(001)-oriented CuCeNTe surface in P4/nmm, tetragonal / ML-r²SCAN / ionization potential: 5.07 eV
CaK2Cl6 in C2/m, monoclinic, Ca_i, in the growth regime where the defect forms most readily / ML-r2SCAN+rVV10 with HSE06 band edges (remark: further charges may be stable) / formation energy with Fermi level in mid gap: 1.10 eV
LaCs3Te2O9 in P6_3/mmc, hexagonal / ML-HSE06 / predicted band gap: 4.73 eV
(0001)-oriented TlP2S3 surface in P-3m1, trigonal / ML-r2SCAN+rVV10 / ionization potential: 5.37 eV